Rough figures, taken from calculations and perturbed at random

* monoclinic HfO2 in P21/c, C replacing O neighboring the Cu interstitial: approximate hybrid DFT (HSE06) (remark: C_O–Cu_i(+7) may not be converged; C_O–Cu_i(+5) may not be converged; a level of C_O–Cu_i may be missing) ε(7+/5+) − Ev 1.49 eV
* GeO2 in P42/mnm, W migration by the interstitial mechanism, rutile, charge +3, unpaired electrons: 1: approximate DFT (r2SCAN) [0 0 1] migration barrier 2.1 eV
* monoclinic ZrO2, Ca replacing Zr neighboring Ti replacing Zr: approximate hybrid DFT (HSE06) pair binding energy (Ca_Zr′′ + Ti_Zr^× → (Ca_Zr–Ti_Zr)′′, > 0 is attractive) 0.46 eV
* zinc-blende InP, Mg_i migration, doubly positive: approximate DFT (r2SCAN) 3D migration barrier 1.55 eV
* diamond cubic Si in Fd-3m, substitutional S dopant neighboring the Cl interstitial: approximate hybrid DFT (HSE06) donor ionization energy (+/0) 0.59 eV
* ZnGaInO4 in P2/m, Al replacing Ga neighboring N replacing O, an ordered alloy: approximate hybrid DFT (HSE06) (remark: Al_Ga–N_O(+4) has rearranged away from the named sites; Al_Ga–N_O(+4) may not be converged; N_O(+4) may not be converged) pair binding energy (Al_Ga^× + N_O^•••• → (Al_Ga–N_O)^••••, > 0 is attractive) -0.28 eV
* ZrHfO4 in Pc, Al replacing Hf neighboring Ti replacing Hf, an ordered alloy: approximate hybrid DFT (HSE06) (remark: Al_Hf–Ti_Hf can rearrange into a lower defect) pair binding energy (neutral pair from neutral constituents, > 0 is attractive) -0.04 eV
* wurtzite GaN, Fe replacing Ga neighboring a vacant Ga site: approximate hybrid DFT (HSE06) pair binding energy (neutral pair from neutral constituents, > 0 is attractive) 0.07 eV
* bixbyite In2O3, Va_In-mediated Ge_In diffusion, doubly negative: approximate hybrid DFT (HSE06) 3D migration barrier 2.66 eV
* tetragonal SnO, vacant O site neighboring the H interstitial: approximate hybrid DFT (HSE06) (remark: the atom fills the vacancy) pair binding energy (EF at midgap, > 0 is attractive) 1.46 eV
* 4H-SiC, B replacing Si neighboring B replacing Si: approximate hybrid DFT (HSE06) pair binding energy (B_Si^× + B_Si^× → (B_Si–B_Si)^×, > 0 is attractive) 0.93 eV
* rutile TiO2, Va_Ti-mediated Sn_Ti diffusion, net charge -4: approximate hybrid DFT (HSE06) [0 0 1] migration barrier 2.36 eV
* α-quartz SiO2 in P3221, C replacing Si neighboring S replacing O: approximate hybrid DFT (HSE06) (remark: C_Si–S_O can rearrange into a lower defect) acceptor ionization energy (0/-) 7.02 eV
* β-Ga2O3 in C2/m, N on O's site next to interstitial Ga: approximate hybrid DFT (HSE06) pair binding energy (N_O′ + Ga_i^• → (N_O–Ga_i)^×, > 0 is attractive) 0.94 eV
* rutile SnO2, Al replacing Sn: approximate hybrid DFT (HSE06) Ec − ε(0/-) 1.52 eV
* fluorite CaF2, Na replacing Ca neighboring Na replacing Ca: approximate hybrid DFT (HSE06) ε(+/0) − Ev 0.56 eV
* MgO in Fm-3m, Al on Mg's site next to B on Mg's site: approximate hybrid DFT (HSE06) (remark: Al_Mg–B_Mg can rearrange into a lower defect) pair binding energy (Al_Mg^• + B_Mg^• → (Al_Mg–B_Mg)^••, > 0 is attractive) -0.09 eV
* h-BN in P63/mmc, C replacing N neighboring a vacant N site: approximate hybrid DFT (HSE06) (remark: C_N–v_N(+2) has rearranged away from the named sites) pair binding energy (C_N^• + Va_N^• → (C_N–Va_N)^••, > 0 is attractive) 0.49 eV
* hexagonal La2O3 in P-3m1, N replacing O neighboring a vacant La site: approximate hybrid DFT (HSE06) (remark: N_O–v_La(+4) may not be converged) ε(4+/2+) − Ev 1.33 eV
* theta-Al2O3, Mg replacing Al neighboring the H interstitial: approximate hybrid DFT (HSE06) pair binding energy (Mg_Al^× + H_i^• → (Mg_Al–H_i)^•, > 0 is attractive) 0.24 eV
* zinc-blende SiGe in F-43m, Sb replacing Si neighboring a vacant Ge site, an ordered alloy: approximate hybrid DFT (HSE06) (remark: Sb_Si–v_Ge(-1) can rearrange into a lower defect; Sb_Si–v_Ge can rearrange into a lower defect; v_Ge(-2) can rearrange into a lower defect) pair binding energy (Sb_Si^• + Va_Ge′′ → (Sb_Si–Va_Ge)′, > 0 is attractive) 2.01 eV
* wurtzite AlN, Va_Al-mediated Ga_Al diffusion, triply negative: approximate DFT (r2SCAN) barrier to migration along the (0 0 1) plane 2.18 eV
* CuAu-I ordered InGaAs2 in P-4m2, Te on As's site next to a vacancy of Ga, an ordered alloy: approximate hybrid DFT (HSE06) (remark: v_Ga can rearrange into a lower defect) pair binding energy (neutral pair from neutral constituents, > 0 is attractive) 0.94 eV
* hcp Co, Va_Co-mediated Ga_Co diffusion: approximate DFT (r2SCAN) 3D migration barrier 1.17 eV